| Compound | Space group | Functional | Static permittivity |
|---|---|---|---|
| BaMnFe2F10 | R32 | ML-r2SCAN+U and HSE06 | 9.4 |
| rhombohedral Pb2ZnMoO6 | #146 | ML-r2SCAN+U and HSE06 | 49.8 |
| V6CrCu2W9O47 | C2/m | ML-HSE06 | 31.2 |
| cubic Mg6Cd2In6Te8S9 | #215 | ML-r2SCAN and r2SCAN+rVV10 | 9.1 |
| trigonal InSiO3 | #162 | ML-r²SCAN | 8.3 |
| orthorhombic Ba2InLuO5 | #74 | ML-r²SCAN | 20.2 |
| Sr3Hg2Al2F16 | P21 | ML-r2SCAN and HSE06 | 10.0 |
| BaSrPI | R3m | ML-r2SCAN and r2SCAN+rVV10 | 11.9 |